Estimated by a model fitted to DFT

compound, theory, remark, work of separation [J m⁻²]
tetragonal Zr3GeO8 (001)/tetragonal NiSi3P4 (100) interface, surrogate r2SCAN+rVV10, -, 1.4
orthorhombic scandium digermanide (010)/monoclinic magnesium metagermanate (110) interface, surrogate r2SCAN+rVV10, this method failed a lab check: work of separation, 1.3
CuAu (101)/tungsten disilicide (110) interface, surrogate r2SCAN+rVV10, "this method has passed no lab check, and failed one on pairs that react", 2.9
hcp lutetium (10-11)/hexagonal potassium antimonide (0001) interface, surrogate r2SCAN+rVV10, this method failed a lab check: work of separation, 0.7
R-3m PtCoO2(0001) on Fddd RuGa2(010), surrogate r2SCAN+rVV10, this method failed a lab check: work of separation, 5
orthorhombic titanium monosilicide (110)/fcc copper (110) interface, surrogate r2SCAN+rVV10, -, 3.3
tetragonal Pd4Se (001)/cubic yttrium dihydride (110) interface, surrogate r2SCAN+rVV10, -, 3.2
tetragonal boron arsenate (100)/orthorhombic silver metagermanate (001) interface, surrogate r2SCAN+rVV10, -, 1.6
orthorhombic palladium monogermanide (101)/cubic cadmium sulfide (110) interface, surrogate r2SCAN+rVV10, this method failed a lab check: work of separation, 0.9
P63/mmc Be(0001) on R-3m CuCrO2(11-20), surrogate r2SCAN+rVV10, this method failed a lab check: work of separation, 1.8
hexagonal sodium antimonide (0001)/orthorhombic tetraindium tritelluride (010) interface, surrogate r2SCAN+rVV10, -, 0.3
Pm-3n V3Si(110) on P63/mmc La(0001), surrogate r2SCAN+rVV10, -, 2.9